Estimates, from a fitted model

The ML-estimated band gap of Co<sub>0.1445</sub>Fe<sub>0.0255</sub>Se<sub>2</sub>Zr is close to 0.50 eV.